ML-r2SCAN+U predicts that BaNiP2O8 [No. 2] has a shear modulus μ of 36.8 GPa.